Within ML-HSE06 hybrid DFT, Cs2ZnSi (Cmcm, no. 63) is found to have an ε_∞ of 7.32. SrTaVO6 (P21/c, no. 14) was studied in ML-r2SCAN meta-GGA, where its ε_∞ equals 4.14. Na2MgGe3O8 (P21, no. 4) was studied in ML-HSE06 hybrid DFT, where its ε_∞ equals 2.61. SrGd2As2O (P63mc, no. 186) was studied in ML-r2SCANh, where its ε_∞ equals 8.2. Ag4Bi2O5 (Pnna, no. 52) was studied in ML-HSE06 hybrid DFT, where its ε_∞ equals 5.64. Cs2O (Pnma, no. 62) was studied in ML-r2SCAN meta-GGA, where its ε_∞ equals 3.92. Y2Bi2Mn3O12 (I4/mmm) was studied in ML-HSE06 hybrid DFT, where its ε_∞ equals 6.88. RbSmSe2 (R-3m, no. 166) was studied in ML-r2SCAN meta-GGA, where its electronic part of the relative permittivity at the r²SCAN level equals 5.02. Ba3La4Zr3Mo2O21 (Cmc21) was studied in ML-r2SCAN meta-GGA, where its ε_∞ equals 4.28. BeCu3Bi2Se2O11 (Pbcn, no. 60) was studied in ML-r2SCAN+U and HSE06, where its ε_∞ equals 4.36. Within ML-HSE06 hybrid DFT, RbMn(SeCN)3·3H2O (P-3, no. 147) is found to have an ε_∞ of 3.02. Ca3ZnSe4 (P4/mmm) was studied in ML-r2SCAN meta-GGA, where its electronic part of the relative permittivity at the r²SCAN level equals 6.11. Within ML-HSE06 hybrid DFT, SrHfIrO6 (P312, no. 149) is found to have an ε_∞ of 4.68. CaBi2Se4 (Imma, no. 74) was studied in ML-r2SCAN and r2SCAN+rVV10, where its ε_∞ equals 11.4. Within ML-HSE06 hybrid DFT, Cs2Ba2NpO6 (C2/m, no. 12) is found to have an ε_∞ of 3.26. YbGdO3 (R-3c) was studied in ML-r2SCAN and HSE06, where its ε_∞ equals 3.83. Within ML-HSE06 hybrid DFT, Be5Ta4O15 (P-3m1, no. 164) is found to have an ε_∞ of 3.93. Within ML-r2SCANh, KNaV4O11 (C2/m, no. 12) is found to have an ε_∞ of 3.85. Sr3Ce3U2N10 (Cm, no. 8) was studied in ML-r2SCANh, where its ε_∞ equals 7.75. Sr2PdSiO6 (Fm-3m, no. 225) was studied in ML-HSE06 hybrid DFT, where its ε_∞ equals 6.05. RbBa2BiO5 (Immm) was studied in ML-HSE06 hybrid DFT, where its ε_∞ equals 3.71. Within ML-r2SCAN meta-GGA, SrTiNb2O8 (R3) is found to have an ε_∞ of 4.80. Within ML-r2SCAN and r2SCAN+rVV10, FrSrSc5Se10 (C2/m, no. 12) is found to have an ε_∞ of 6.34. PbN2Br2 (P63/mmc) was studied in ML-HSE06 hybrid DFT, where its ε_∞ equals 3.64.